Estimates for ideal, clean interfaces

1. V3B2 (201) on a Li2Te (110) substrate: ML-estimated r²SCAN+rVV10 (remark: this method failed a lab check: work of separation) work of separation (WoS) 1.28 J/m²
2. NbIr (110) on a Ti3AlN (110) substrate: ML-estimated r²SCAN+rVV10 work of separation (WoS) 5.01 J/m²
3. Fe (111) on a ScVO4 (101) substrate: ML-estimated r²SCAN+rVV10 (remark: this method failed a lab check: work of separation) work of separation (WoS) 1.44 J/m²
4. NbGe2 (10-10) on a Ge (110) substrate: ML-estimated r²SCAN+rVV10 (remark: this method failed a lab check: work of separation) work of separation (WoS) 2.11 J/m²